At the ML-r²SCAN level, the CuW–ZrO2 interface (remark: a learned potential made the glass) shows a work of adhesion Wad for rigid separation of 1.8 J/m^2.

According to ML-r²SCAN, the crystalline RhW–ZrO2 interface, with 2 O/nm² at the interface (remark: a learned potential made the glass) has a work of adhesion Wad for rigid separation of 3.0 J/m^2.

According to ML-r²SCAN, the Bi3Pd–SiO2 interface (remark: a learned potential made the glass) has a work of adhesion Wad for rigid separation of 0.0 J/m^2.

At the ML-r²SCAN level, the crystalline Ta3NbC4–Al2O3 interface, with 4.5 O/nm² at the interface (remark: a learned potential made the glass) shows a work of adhesion Wad for rigid separation of 2.5 J/m^2.

At the ML-r²SCAN level, Pd on amorphous HfO2 (remark: a learned potential made the glass) shows a work of adhesion Wad for rigid separation of 1.3 J/m^2.

According to ML-r²SCAN, the crystalline W3Pt–Al2O3 interface (remark: a learned potential made the glass) has a work of adhesion Wad for rigid separation of 2.5 J/m^2.

According to ML-r²SCAN, the MgV–HfSiO4 interface (remark: a learned potential made the glass) has a work of adhesion Wad for rigid separation of 1.3 J/m^2.

At the ML-r²SCAN level, Ir3Cr on amorphous ZrO2 (remark: a learned potential made the glass) shows a work of adhesion Wad for rigid separation of 2.4 J/m^2.

According to ML-r²SCAN, the Ta3Lu–SiO2 interface (remark: a learned potential made the glass) has a work of adhesion Wad for rigid separation of 2.9 J/m^2.

According to ML-r²SCAN, the crystalline Hf3ReTc4–ZrO2 interface, with 7 O/nm² at the interface (remark: a learned potential made the glass) has a work of adhesion Wad for rigid separation of 3.8 J/m^2.

According to ML-r²SCAN, the Zr3Ti–HfO2 interface (remark: a learned potential made the glass) has a work of adhesion Wad for rigid separation of 3.9 J/m^2.

According to ML-r²SCAN, the Sr3Pt–SiO2 interface (remark: a learned potential made the glass) has a work of adhesion Wad for rigid separation of 2.4 J/m^2.

At the ML-r²SCAN level, crystalline RuC on amorphous HfO2 (remark: a learned potential made the glass) shows a work of adhesion Wad for rigid separation of 1.8 J/m^2.

At the ML-r²SCAN level, crystalline Ni3Ru on amorphous HfSiO4 with 7 O/nm² between them (remark: a learned potential made the glass) shows a work of adhesion Wad for rigid separation of 1.1 J/m^2.

According to ML-r²SCAN, Ti3Fe on amorphous ZrO2 with 2 O/nm² between them (remark: a learned potential made the glass) has a work of adhesion Wad for rigid separation of 4.3 J/m^2.

At the ML-r²SCAN level, the Au3Zr–Al2O3 interface (remark: a learned potential made the glass) shows a work of adhesion Wad for rigid separation of 1.4 J/m^2.